Output of a DFT surrogate (not calculations)

Task: estimate the ML-HSE06 result for the (011) surface of Ba(OH)I·4H2O (P-1) (from the bulk band edges).
Answer: ionisation energy 6.54 eV

Q: What does ML-r2SCAN give for a (122) slab of PbP2N4 (Ama2, no. 40) (from the bulk band edges)?
A: The ionisation energy is 6.07 eV.